Approximate values from a learned model for real and hypothetical materials:

Cm InGa3N4(010) [wurtzite (11-20)] on Pm-3m BaSnO3(110)
functional: ML-r²SCAN+rVV10
interfacial dipole shift: 0.51 eV

intermetallic Y$_{4}$Mg$_{5}$Zr in No. 123
functional: ML-r²SCAN
DOS-weighted average phonon frequency ω$_{av}$: 154 cm⁻¹

NaCaH3 in P63/mmc
functional: ML-HSE
electronic polarizability α$_{e}$: 7.1 Å³ per formula unit

C$_{22}$H$_{12}$Cl$_{2}$N$_{2}$O in No. 2
functional: ML-r²SCAN+rVV10
mean sound speed: 2.08 km/s

intermetallic Ca$_{3}$Ag$_{2}$In$_{4}$ in No. 12
functional: ML-r²SCAN
mean sound speed: 2.45 km/s

intermetallic Mn$_{4}$Pd$_{4}$Ga$_{5}$ in No. 87
functional: ML-r²SCAN
volume per atom: 15.0 Å³/atom

Fm-3m Al(100) on Fm-3m CaO(100)
functional: ML-r²SCAN+rVV10
interfacial dipole shift: 2.80 eV

La$_{9}$Ti$_{4}$Si$_{17}$Pt$_{9}$ in No. 25
functional: ML-r²SCAN
⟨ε$_{2}$^inter⟩ (800–2500 nm): 29.4